Surrogate-model predictions

Cmcm Zr3AlN(001) on P63/mmc Pt2B(10-10); ML-predicted r2SCAN+rVV10; W_sep: 4 J m⁻²
TiSi2(010) [Cmcm] grown on orthorhombic CoAsS(010); ML-predicted r2SCAN+rVV10 (remark: this method failed a lab check: work of separation); W_sep: 2.4 J m⁻²
fcc Rh(110) grown on zinc-blende AlSb(110); ML-predicted r2SCAN+rVV10 (remark: this method failed a lab check: work of separation); W_sep: 3.1 J m⁻²
tetragonal AgInSe2(110) grown on tetragonal CdGeAs2(110); ML-predicted r2SCAN+rVV10; W_sep: 1.1 J m⁻²
hexagonal Sm(0001) grown on C15 YPt2(111); ML-predicted r2SCAN+rVV10; W_sep: 3.3 J m⁻²
orthorhombic Cr3C2(001) grown on tetragonal FeGa3(001); ML-predicted r2SCAN+rVV10 (remark: this method failed a lab check: work of separation); W_sep: 3.4 J m⁻²
β-Ta2N(10-10) grown on tetragonal ZrSiSe(001); ML-predicted r2SCAN+rVV10; W_sep: 2.4 J m⁻²
cubic ZrB12(100) grown on tetragonal CaMoO4(001); ML-predicted r2SCAN+rVV10 (remark: this method failed a lab check: work of separation); W_sep: 1.5 J m⁻²
fcc Ag(100) grown on perovskite Ti3AlC(110); ML-predicted r2SCAN+rVV10; W_sep: 3.2 J m⁻²
Zr(0001)/HfSi2(111) (C49 type) interface; ML-predicted r2SCAN+rVV10 (remark: this method has passed no lab check, and failed one on pairs that react); W_sep: 3.8 J m⁻²
hexagonal LaCu2(10-11) grown on orthorhombic HfSi(210); ML-predicted r2SCAN+rVV10; W_sep: 2.3 J m⁻²
Fm-3m Rh(111) on P-31m SrSb2O6(11-20); ML-predicted r2SCAN+rVV10 (remark: this method failed a lab check: work of separation); W_sep: 2.1 J m⁻²
Pm-3n W(100) on R-3c InF3(10-14); ML-predicted r2SCAN+rVV10 (remark: this method failed a lab check: work of separation); W_sep: 2.4 J m⁻²
pyrite-type CuS2(110) grown on L12 NbIr3(110); ML-predicted r2SCAN+rVV10; W_sep: 4.1 J m⁻²
rhombohedral KNdTe2(10-14) grown on cubic GaN(110); ML-predicted r2SCAN+rVV10; W_sep: 1.1 J m⁻²
cubic SrMg(110) grown on cubic LaAlO3(110); ML-predicted r2SCAN+rVV10 (remark: this method failed a lab check: work of separation); W_sep: 1.2 J m⁻²
tetragonal Ta2Si(112) grown on hexagonal MoC(11-20); ML-predicted r2SCAN+rVV10; W_sep: 5.5 J m⁻²
anti-ThCr2Si2-type Gd2BiO2(101) grown on orthorhombic ZrTe5(010); ML-predicted r2SCAN+rVV10; W_sep: 0.8 J m⁻²
tetragonal AgGaS2(110) grown on tetragonal PtS(110); ML-predicted r2SCAN+rVV10; W_sep: 0.8 J m⁻²
L12 ScRh3(100) grown on rhombohedral NaInS2(10-14); ML-predicted r2SCAN+rVV10 (remark: this method failed a lab check: work of separation); W_sep: 2.3 J m⁻²
Pm-3m ErMg(111) on P63/mmc Os(0001); ML-predicted r2SCAN+rVV10; W_sep: 3.7 J m⁻²
monoclinic ScNbO4(010) grown on orthorhombic Ge2ON2(010); ML-predicted r2SCAN+rVV10; W_sep: 2.1 J m⁻²
F-43m BeTe(110) on Ia-3 Lu2O3(110); ML-predicted r2SCAN+rVV10; W_sep: 0.6 J m⁻²
cubic GeTe(100) grown on rhombohedral AlF3(11-20); ML-predicted r2SCAN+rVV10; W_sep: 0.3 J m⁻²
C2/m Ni3Sn4(100) on Pm-3m Pd3Sn(100); ML-predicted r2SCAN+rVV10; W_sep: 3.3 J m⁻²
orthorhombic LiC(011) grown on antifluorite Be2C(111); ML-predicted r2SCAN+rVV10; W_sep: 0.7 J m⁻²
Al3Sc(111)/WO2(111) (tugarinovite type) interface; ML-predicted r2SCAN+rVV10 (remark: this method has passed no lab check, and failed one on pairs that react); W_sep: 1.9 J m⁻²
rhombohedral Zr3O(11-23) grown on tetragonal TaMoN(001); ML-predicted r2SCAN+rVV10; W_sep: 3.2 J m⁻²
cubic AgBr(110) grown on cubic AlAs(110); ML-predicted r2SCAN+rVV10; W_sep: 1.1 J m⁻²
bcc W(100) grown on trigonal MgBe2N2(10-11); ML-predicted r2SCAN+rVV10 (remark: this method failed a lab check: work of separation); W_sep: 1.7 J m⁻²
cubic Sc3InN(110) grown on cubic VH2(111); ML-predicted r2SCAN+rVV10; W_sep: 1.8 J m⁻²
Pm-3n Nb3Sn(110) on Pnma NdRhO3(100); ML-predicted r2SCAN+rVV10 (remark: this method failed a lab check: work of separation); W_sep: 5 J m⁻²